formula  space group  functional  energy of formation [eV per atom]
Zn₂MnS₃  Cc, monoclinic  ML-r2SCAN+rVV10  -1.01